## junction between GaAs and In0.1875Al0.8125P grown on Si(110)
ML-HSE06 + spin-orbit coupling results
remark: this method failed a lab check
electron barrier from the first layer into the second: -0.3 eV

## hexagonal V [P63/mmc, No. 194], Hf in dilute solid solution
ML-r2SCAN results
heat of solution from its element: 0.7 eV

## Rb2Pd3O4 [Immm], at 300 K
ML-r2SCAN results
isotopically pure lattice thermal conductivity: 7 W/(m K)

## monoclinic CoPt2O [C2/m, No. 12]
ML-PBEsol results
shear modulus: 63 GPa

## KLaMgTeSe6 [P21/m]
ML-HSE06+D3 results
estimated band gap: 0.9 eV

## (100) orthorhombic La4N2Te3 surface [Pnma, No. 62], from the bulk band edges
ML-HSE06 results
ionization energy: 4.8 eV

## orthorhombic AgGaTeS [I212121, No. 24]
an ML model of an optimally tuned hybrid with spin-orbit coupling results
estimated band gap: 1.8 eV

## rhombohedral La3Y9Mg2B12O38 [R32, No. 155]
ML-r2SCAN results
electronic permittivity: 3.3